# Surrogate-model predictions for possibly hypothetical materials (not first-principles results)

When crystalline Hf3Al on top of a-ZrO2 is calculated with ML-r2SCAN meta-GGA (remark: a learned potential made the glass; this method failed a lab check), the EWF is 3.60 eV. When Ba3Mo2O9 in R-3c is calculated with ML-r2SCAN meta-GGA, the predicted band gap E_g is 3.21 eV. We ran an ML model of a dielectric-dependent hybrid+SOC on BaTiO3/BaGeO3 on KTaO3(001) (remark: this method failed a lab check) and found that its valence-band offset (first layer minus the second layer) is 0.09 eV. When CaMn3Al3Au12 in C2/m is calculated with ML-r2SCAN meta-GGA, the bare plasma frequency ω_pl is 3.96 eV. When CaNdNiTaO6 in Pc is calculated with ML-r2SCAN+U+rVV10, the bulk modulus K is 175 GPa. We ran ML-r2SCAN meta-GGA on a-TaZrHfSiON (21.8 at.% Ta, 4.9 at.% Zr, 4.2 at.% Hf, 4.2 at.% Si, 32.4 at.% O and 32.4 at.% N) (remark: a learned potential made the glass) and found that its low-frequency dielectric constant is 23.4. We ran ML-r2SCAN meta-GGA on hexagonal samaria in P-3m1 (remark: 4f levels left out) and found that its predicted band gap E_g is 4.45 eV. When Ce5N6F2 in P-1 is calculated with ML-HSE06 hybrid DFT, the predicted band gap E_g is 2.24 eV. We ran ML-r2SCAN with HSE06 band edges on interstitial H in K3VO3S in P21/m (remark: further charges may be stable) and found that its (+1/0) charge transition level above the VBM is 2.60 eV. When Na8Ni12Sb3Te2As8 in P-1 is calculated with ML-r2SCAN+rVV10, the predicted band gap E_g is 0.00 eV. We ran ML-r2SCAN meta-GGA on amorphous SiO2/HfO2 with a mixed-oxide dipole layer (75% W, 25% Th) (remark: a learned potential made the glass; this method failed a lab check; the HfO2 is largely crystalline) and found that its V_th shift is -0.235 V. We ran ML-r2SCAN and r2SCAN+rVV10 on Ba2ScAlS5 in Cmc2_1 and found that its electronic contribution to the dielectric constant is 5.07. We ran ML-HSE06 hybrid DFT on Mg4SnGe in R-3m and found that its predicted band gap E_g is 0.31 eV. When a single K ↔ U site swap in KUO3Br in Cmcm (charge: 0) is calculated with ML-r2SCAN meta-GGA, the formation energy of a close antisite pair is 5.54 eV. We ran ML-r2SCAN+rVV10 with HSE06 band edges on Fd-3m ZrW2(111) on Fd-3m Si(110) (remark: this method failed a lab check) and found that its Φ_Bn is 0.46 eV. We ran ML-r2SCAN meta-GGA on Y3Zn2Cu3(100) in Cmcm and found that its surface energy γ is 1.29 J/m². When SrLaPd2In4 in Amm2 is calculated with ML-r2SCAN meta-GGA, the bulk modulus K is 65 GPa. We ran ML-r2SCAN meta-GGA on iridium diphosphide (IrP2) in Pbca and found that its static relative permittivity is 21.8. We ran ML-r2SCAN meta-GGA on a dilute Mn dopant in lanthanum (La) in P6_3/mmc and found that its ΔH_sol (elemental solute reference) is 0.63 eV. When Ca3Se2Si4 in C2/m is calculated with ML-r2SCAN meta-GGA, the predicted band gap E_g is 0.00 eV. We ran ML-r2SCAN meta-GGA on K2TiSi6Se15 in P-1 and found that its electronic contribution to the dielectric constant is 5.36. We ran ML-r2SCAN meta-GGA on the point defect Vac_H× in C6H7Br2NO in P2_1/c (hydrogen chemical potential at its upper limit) and found that its E_form is 1.83 eV. We ran ML-r2SCAN meta-GGA on Cd2Zn3O5 in Cmc2_1 and found that its bulk modulus K is 131 GPa. When the point defect Pd_Cu in CuSi2P3 in Cc (growth conditions most conducive to defect formation) is calculated with ML-r2SCAN with HSE06 band edges (remark: further charges may be stable), the defect formation energy with E_F halfway between the VBM and CBM is 1.28 eV.